Estimates for ideal, clean interfaces

Compound, Theory, Remark, Interfacial work of separation [J/m²]
P63mc ZnO(10-10) on F-43m BP(100), ML-predicted r²SCAN+rVV10, -, 2
I4/mmm In(101) on I4/m Ti4O5(101), ML-predicted r²SCAN+rVV10, -, 2.3
Pd(111)/VB(101) (CrB structure) interface, ML-predicted r²SCAN+rVV10, "this method has passed no lab check, and failed one on pairs that react", 4.1
Nb3B2(100) on a NaI(100) substrate, ML-predicted r²SCAN+rVV10, this method failed a lab check: work of separation, 0.8
Pd2Si(0001) on an AlInN2(010) [wurtzite (10-10)] substrate, ML-predicted r²SCAN+rVV10, this method failed a lab check: work of separation, 2.7
Al(110) on a monoclinic Ga2O3(100) substrate, ML-predicted r²SCAN+rVV10, this method failed a lab check: work of separation, 1
Fd-3m YNi2(110) on Pnma P2O5(100), ML-predicted r²SCAN+rVV10, this method failed a lab check: work of separation, 2.5
Fm-3m CoSi2(110) on P2/c Lu2WO6(001), ML-predicted r²SCAN+rVV10, this method failed a lab check: work of separation, 1.6